Sb<sub>2</sub>Te<sub>3</sub> (antimony tritelluride) [C2/m, monoclinic], Mg-for-Sb substitution; ML-DD-RSH-CAM (remark: further charges may be stable); (−/0) acceptor level above the valence band: 0.00 eV
CaY4Nb9CuSe21 [Cm], Cu vacancy; ML-HSE (remark: further charges may be stable); (−/0) acceptor level above the valence band: 0.10 eV
AlHg<sub>2</sub>CuSe<sub>4</sub> [I-4, tetragonal], Mg-for-Al substitution; ML-r²SCAN+rVV10 with HSE06 band edges (remark: further charges may be stable); (−/0) acceptor level above the valence band: 0.02 eV
Ni<sub>2</sub>SeO<sub>3</sub> [P2<sub>1</sub>/c, monoclinic], F-for-O substitution; ML-r²SCAN with HSE06 band edges (remark: further charges may be stable); (−/0) acceptor level above the valence band: 2.17 eV
Sc<sub>2</sub>Mg<sub>2</sub>CaO<sub>6</sub> [Cmcm, orthorhombic], Zn-for-Sc substitution; ML-HSE (remark: further charges may be stable); (−/0) acceptor level above the valence band: 0.62 eV
ScBO3 [R-3c], Si on B's site; ML-r²SCAN with HSE06 band edges (remark: further charges may be stable); (−/0) acceptor level above the valence band: 5.00 eV
Cu3AuF8 [P-1], Er on Au's site; ML-HSE (remark: further charges may be stable; 4f levels left out); (−/0) acceptor level above the valence band: 2.65 eV
Dy2O3 [C2/m], Br on O's site; ML-r²SCAN with HSE06 band edges (remark: further charges may be stable; 4f levels left out); (−/0) acceptor level above the valence band: 5.24 eV
In<sub>2</sub>ZnP<sub>2</sub>Te [Pmn2<sub>1</sub>, orthorhombic], Zn interstitial; ML-r²SCAN+rVV10 with HSE06 band edges (remark: further charges may be stable); (−/0) acceptor level above the valence band: 1.47 eV
alumotantite (aluminium tantalate), Cl-for-O substitution; ML-HSE (remark: further charges may be stable); (−/0) acceptor level above the valence band: 4.86 eV
RbCeO(AsO4) [C2/c], Ca on Rb's site; ML-r²SCAN with HSE06 band edges (remark: further charges may be stable); (−/0) acceptor level above the valence band: 3.84 eV
InP [P63mc], O on P's site; ML-DD-RSH-CAM (remark: further charges may be stable); (−/0) acceptor level above the valence band: 1.40 eV
Y<sub>4</sub>SrGe<sub>5</sub>O<sub>17</sub> [P2<sub>1</sub>/m, monoclinic], Fe-for-Sr substitution; ML-HSE (remark: further charges may be stable); (−/0) acceptor level above the valence band: 4.61 eV
CsAu (caesium auride) [I4<sub>1</sub>md, tetragonal], vacancy on the Cs sublattice; ML-HSE (remark: further charges may be stable); (−/0) acceptor level above the valence band: 0.44 eV
KNaLaNbO5 [P4/nmm], Zn on Nb's site; ML-HSE (remark: further charges may be stable); (−/0) acceptor level above the valence band: 1.33 eV
BaSnF6 [R-3], Cr on Sn's site; ML-r²SCAN with HSE06 band edges (remark: further charges may be stable); (−/0) acceptor level above the valence band: 4.46 eV